We used a machine-learned model to estimate what the named method would give for every value below; these are not calculations or measurements. Some random noise has been added.

When an interstitial Co atom at the interface of Si(001) with an overlayer of NbIr (remark: an idealized interface) is treated with ML-r2SCAN, the segregation energy (negative when the best interface site is more stable than a site inside the semiconductor) is -1.9 eV.
Checked the ML-r2SCAN segregation energy (best interface site versus semiconductor bulk, negative values favour pile-up) for the Sn-on-Ge substitution at the interface between Ir2Si (Co2Si type) and Ge(111) (remark: an idealized interface) and got -0.1 eV.
The value we adopt for the ML-r2SCAN segregation energy (final minus initial energy as the dopant leaves the semiconductor interior for the best interface site) of F at an interstitial site at the boundary between SiGe(110) and a film of Hf5Ge3 (remark: an idealized interface) is about -1.5 eV.
Q: What is the ML-r2SCAN best-site segregation energy (interface minus semiconductor interior) for Zr2Rh on Ge(111) with the Pd_i defect at the interface (remark: an idealized interface)? A: -2.06 eV.
Question: For B occupying one Si site sitting between the amorphous Tm0.7Al0.3O0.91N0.39 film and the SiGe3(001) surface (remark: an idealized interface; a learned potential made the glass), what is the segregation energy per dopant atom in ML-r2SCAN? Answer: about -0.6 eV.
The ML-r2SCAN value of the solute segregation energy (energy with the dopant at its preferred interface site less that with it in the semiconductor) for an extra Pt atom between lattice sites sitting between the VN film and the Si(111) surface (remark: an idealized interface) is -0.79 eV.
Note on an interstitial W atom located at the Ge(110)/TaC boundary (remark: an idealized interface): segregation energy (negative when the best interface site is more stable than a site inside the semiconductor) with ML-r2SCAN is -3.5 eV.
Property: dopant segregation energy; system: Os on Si(001) with an interstitial Zn atom at the interface (remark: an idealized interface); ML-r2SCAN value: -2.03 eV.
The value we adopt for the ML-r2SCAN dopant segregation energy (best interface site relative to the semiconductor interior, negative if the interface is preferred) of the Pd interstitial sitting between the LaNi3 film and the Si(111) surface (remark: an idealized interface) is -1.6 eV.
The ML-r2SCAN prediction for the segregation energy (final minus initial energy as the dopant leaves the semiconductor interior for the best interface site) of Se on a host lattice site at the interface that Ge(111) forms with NiSi2 (fluorite type) (remark: an idealized interface) is -1.9 eV.
This section concerns the Ti2Pd3/SiGe(110) heterointerface hosting the Se_Si substitutional defect (remark: an idealized interface), whose interfacial segregation energy (energy at the preferred interface site, taking the semiconductor interior as zero) in ML-r2SCAN is -2.2 eV.
With exchange and correlation described by ML-r2SCAN, the segregation energy (energy change on moving the dopant from inside the semiconductor to its most stable interface site) for an interstitial Al atom where Pd2Ge meets Ge(111) (remark: an idealized interface) is about -3.5 eV.
In the ML-r2SCAN description of interstitial Fe where TiPt8 meets Si(110) (remark: an idealized interface), the segregation energy per dopant atom is -2.0 eV.
With exchange and correlation described by ML-r2SCAN, the minimum segregation energy (interface minus semiconductor interior, at the most favourable site) for an interface between TiGe2 and Ge(111) containing interstitial H (remark: an idealized interface) is about -0.7 eV.
We consider WNi4 (relaxed from COD 1523560) on Si(110) with the Mn interstitial at the interface (remark: an idealized interface), for which the ML-r2SCAN interfacial segregation energy is -1.6 eV.
The table lists the ML-r2SCAN solute segregation energy (energy with the dopant at its preferred interface site less that with it in the semiconductor) for the Er3Si5/Si(110) heterointerface hosting C on a host lattice site (remark: an idealized interface) as -0.8 eV.
For a system consisting of the Eu/SiGe(001) heterointerface hosting an interstitial Cr atom (remark: an idealized interface), the ML-r2SCAN segregation energy per dopant atom is -2.1 eV.
Going by ML-r2SCAN, the bulk-to-interface segregation energy for the TiNi/SiGe(110) interface with the Cr interstitial (remark: an idealized interface) should be about -2.5 eV.
